crystal & theory & remark & energy of formation from the elements [eV/atom] \\
\hline
amorphous Se71Al29 oxide & ML-r2SCAN+rVV10 & a learned potential made the glass & -1.60 \\
indium germanium tin silicon oxide glass (Ge/(In+Ge+Sn+Si) = 0.21, Sn/(In+Ge+Sn+Si) = 0.13, Si/(In+Ge+Sn+Si) = 0.07) & ML-r2SCAN+rVV10 & a learned potential made the glass & -1.86 \\
hafnium zirconium lanthanum tantalum oxide glass (Zr/(Hf+Zr+La+Ta) = 0.19, La/(Hf+Zr+La+Ta) = 0.11, Ta/(Hf+Zr+La+Ta) = 0.05) & ML-r2SCAN+rVV10 & a learned potential made the glass & -3.71 \\
amorphous Hf82Al11Mo7 oxide & ML-r2SCAN+rVV10 & a learned potential made the glass & -3.55 \\
amorphous Hf43As35Nb22 oxide & ML-r2SCAN+rVV10 & a learned potential made the glass & -2.77 \\
barium tellurium bismuth zirconium oxide glass (Te/(Ba+Te+Bi+Zr) = 0.23, Bi/(Ba+Te+Bi+Zr) = 0.16, Zr/(Ba+Te+Bi+Zr) = 0.13) & ML-r2SCAN+rVV10 & a learned potential made the glass & -2.43 \\
indium gallium silicon oxide glass (Ga/(In+Ga+Si) = 0.29, Si/(In+Ga+Si) = 0.11) & ML-r2SCAN+rVV10 & a learned potential made the glass & -1.99 \\
silicon aluminum strontium oxide glass (Al/(Si+Al+Sr) = 0.16, Sr/(Si+Al+Sr) = 0.09) & ML-r2SCAN+rVV10 & a learned potential made the glass & -3.05 \\